Estimated by a model fitted to DFT

Mo2GaC(0001) (P6_3/mmc) on top of Pd7Se4(010) (P2_12_12)
functional: ML-r2SCAN+rVV10
work of interfacial separation: 3.7 J/m²

PbS(100) (Fm-3m) on top of RbN3(112) (I4/mcm)
functional: ML-r2SCAN+rVV10
work of interfacial separation: 0.3 J/m²

Ru(0001) (P6_3/mmc) on top of NaLuS2(0001) (R-3m)
functional: ML-r2SCAN+rVV10
remark: this method failed a lab check: work of separation
work of interfacial separation: 0.6 J/m²

TaN(10−10) (tungsten carbide type) with a Sc(0001) overlayer
functional: ML-r2SCAN+rVV10
remark: this method has passed no lab check, and failed one on pairs that react
work of separation (WoS): 3.9 J/m²

rutile-structured OsO2(110) with a Sr(001) overlayer
functional: ML-r2SCAN+rVV10
remark: this method has passed no lab check, and failed one on pairs that react
work of separation (WoS): 2.8 J/m²

La2O2Te(103) (I4/mmm) on top of SnSe(100) (Pnma)
functional: ML-r2SCAN+rVV10
work of interfacial separation: 0.6 J/m²

Cr(100) (Im-3m) on top of MgAu(100) (Pm-3m)
functional: ML-r2SCAN+rVV10
work of interfacial separation: 2.7 J/m²

Nb3Si(100) (P4_2/n) on top of SmRh(110) (Pm-3m)
functional: ML-r2SCAN+rVV10
work of interfacial separation: 3.1 J/m²

CuAl2(110) (I4/mcm) on top of MoO2(101) (P4_2/mnm)
functional: ML-r2SCAN+rVV10
work of interfacial separation: 2.6 J/m²

Sc2C(0001) (P-3m1) on top of Hf(0001) (P6_3/mmc)
functional: ML-r2SCAN+rVV10
work of interfacial separation: 3.4 J/m²

RhSi(110) (P2_13) on top of CaZrO3(001) (Pnma)
functional: ML-r2SCAN+rVV10
remark: this method failed a lab check: work of separation
work of interfacial separation: 1.4 J/m²

C2/m CuAl(10-1) on P4/mmm NbIr(110)
functional: ML-r2SCAN+rVV10
work of interfacial separation: 4.2 J/m²

ZrC(100) (Fm-3m) on top of BaHI(001) (P4/nmm)
functional: ML-r2SCAN+rVV10
remark: this method failed a lab check: work of separation
work of interfacial separation: 0.4 J/m²

WC(11-20) (P-6m2) on top of NaCl(110) (Fm-3m)
functional: ML-r2SCAN+rVV10
remark: this method failed a lab check: work of separation
work of interfacial separation: 0.7 J/m²

YZn(100) (Pm-3m) on top of Ra(110) (Im-3m)
functional: ML-r2SCAN+rVV10
work of interfacial separation: 1.4 J/m²

Hf(0001) on C-ended Ti3AlC(001) (antiperovskite structure)
functional: ML-r2SCAN+rVV10
remark: this method has passed no lab check, and failed one on pairs that react
work of separation (WoS): 3.7 J/m²

Dy(10-10) (P6_3/mmc) on top of RbF(100) (Fm-3m)
functional: ML-r2SCAN+rVV10
remark: this method failed a lab check: work of separation
work of interfacial separation: 0.6 J/m²

ZrMo2O8(20-1) (C2/c) on top of BaF2(111) (Fm-3m)
functional: ML-r2SCAN+rVV10
work of interfacial separation: 1 J/m²

rhenium diboride-structured ReB2(11−20) with an Al3Sc(111) overlayer
functional: ML-r2SCAN+rVV10
remark: this method has passed no lab check, and failed one on pairs that react
work of separation (WoS): 3.9 J/m²

HfH2(112) (I4/mmm) on top of Cr(110) (Im-3m)
functional: ML-r2SCAN+rVV10
work of interfacial separation: 2.8 J/m²

Ni3Sn4(100) (C2/m) on top of CaTiO3(010) (Pnma)
functional: ML-r2SCAN+rVV10
remark: this method failed a lab check: work of separation
work of interfacial separation: 1.3 J/m²

Ti5Si3(0001) (P6_3/mcm) on top of InTe(111) (Fm-3m)
functional: ML-r2SCAN+rVV10
work of interfacial separation: 2.6 J/m²

Pt2Si3(0001) (P6_3/mmc) on top of RbErO2(10-14) (R-3m)
functional: ML-r2SCAN+rVV10
remark: this method failed a lab check: work of separation
work of interfacial separation: 1.5 J/m²

Pm-3m SrTl(100) on Cmce CoGe2(111)
functional: ML-r2SCAN+rVV10
work of interfacial separation: 1.8 J/m²